Machine-learning estimates for known or invented materials

ML-DFT-r2SCAN gives Si4 V5 (010) (space group Pnma, #62) a work function of 4.90 eV.

ML-DFT-r2SCAN predicts that Eu1 In4 Ir1 (space group Cmcm, #63) has a shear modulus of 31.8 GPa.

ML-r2SCAN with HSE06 band edges predicts that a Br-for-O substitution ($\mathrm{Br_{O}}$) in calcium oxide (space group Fm-3m, #225) (under the most favorable growth conditions for the defect) (remark: further charges may be stable) has a formation energy with Fermi level in mid gap of 0.91 eV.

ML-DFT-HSE06 gives At1 In1 O8 Se2 (space group C2/m, #12) an estimated band gap of 3.18 eV.

ML-r2SCAN+rVV10 gives Ga1 Te3 (100) (space group Im-3m, #229) a work function of 4.87 eV.

ML-DFT-HSE06 gives Cu1 F2 Na1 (space group P2$_{1}$2$_{1}$2, #18) an estimated band gap of 3.09 eV.

ML-r2SCAN+rVV10 predicts that Ga2 Ge1 Y1 (space group I-42d, #122) has a shear modulus of 39.5 GPa.

ML-DFT-r2SCAN gives Zr2Cu3 (space group I4/mmm) an estimated band gap of 0.00 eV.

ML-r2SCAN+rVV10 with HSE06 band edges gives monolayer GeSe on Ga(010) (remark: this method failed a lab check) an electron barrier of 0.94 eV.

ML-r2SCAN with HSE06 band edges predicts that PdGa on N-terminated diamond(111) (remark: this method failed a lab check) has an electron barrier of 0.61 eV.

ML-r2SCAN with HSE06 band edges gives a Cl-for-O substitution ($\mathrm{Cl_{O}}$) in Au2 O4 Sr1 (space group I4$_{1}$/a, #88) (remark: further charges may be stable) a transition level above valence band (+1/0) of 2.49 eV.

ML-r2SCAN+rVV10 predicts that CsDyZnTe3 (space group Cmcm) has a shear modulus of 14.7 GPa.

ML-r2SCAN+rVV10 with HSE06 band edges gives a MoC(10-10)/MgPdF$_{6}$(11-20) stack (remark: this method failed a lab check) an electron barrier of 0.77 eV.

ML-r2SCAN+rVV10 gives F1 Sb3 Sr5 (space group I4/mcm, #140) (remark: without LO-TO splitting) a highest zone-center phonon frequency of 274 cm⁻¹.

ML-DFT-r2SCAN predicts that La1 Mo2 Se6 (100) (space group Cmmm, #65) has a surface energy of 0.17 J/m².

ML-r2SCAN with HSE06 band edges gives the ScB$_{12}$/Si(111) interface, with interfacial Mg (remark: this method failed a lab check) an electron barrier of 0.38 eV.